{"formula": "KZnF3(100) deposited on SiSe2(010)", "xc": "ML-r2SCAN+rVV10", "remark": "this method failed a lab check", "interface separation energy [J m⁻²]": 0.4}
{"formula": "TmIn3(100) deposited on Ta4AlC3(0001)", "xc": "ML-r2SCAN+rVV10", "remark": "this method failed a lab check", "interface separation energy [J m⁻²]": 3.2}
{"formula": "Rh(111) deposited on CaGa2As2(10-14)", "xc": "ML-r2SCAN+rVV10", "remark": "this method failed a lab check", "interface separation energy [J m⁻²]": 2.5}
{"formula": "SrSn(001) deposited on AlInN2(010) [wurtzite (10-10)]", "xc": "ML-r2SCAN+rVV10", "remark": "this method failed a lab check", "interface separation energy [J m⁻²]": 1.6}
{"formula": "LuNiSb(100) deposited on LiH(100)", "xc": "ML-r2SCAN+rVV10", "remark": "this method failed a lab check", "interface separation energy [J m⁻²]": 1.1}
{"formula": "Lu2Ti2O7(100) deposited on GaAs(110)", "xc": "ML-r2SCAN+rVV10", "remark": "this method failed a lab check", "interface separation energy [J m⁻²]": 0.8}
{"formula": "LaFeO3(100) deposited on Ag2BaGeS4(001)", "xc": "ML-r2SCAN+rVV10", "remark": "this method failed a lab check", "interface separation energy [J m⁻²]": 0.8}
{"formula": "YPt3(110) deposited on Ti2AlC(0001)", "xc": "ML-r2SCAN+rVV10", "remark": "this method failed a lab check", "interface separation energy [J m⁻²]": 5.5}
{"formula": "SrF2(110) deposited on TiTe2(0001)", "xc": "ML-r2SCAN+rVV10", "remark": "this method failed a lab check", "interface separation energy [J m⁻²]": 0.3}
{"formula": "GaP(100) deposited on SrGd2O4(001)", "xc": "ML-r2SCAN+rVV10", "remark": "this method failed a lab check", "interface separation energy [J m⁻²]": 1.2}
{"formula": "Ti2C(100) deposited on La2O2S(0001), fit 2", "xc": "ML-r2SCAN+rVV10", "remark": "this method failed a lab check", "interface separation energy [J m⁻²]": 1.8}
{"formula": "CdF2(110) deposited on ZnO2H2(010)", "xc": "ML-r2SCAN+rVV10", "remark": "this method failed a lab check", "interface separation energy [J m⁻²]": 1.1}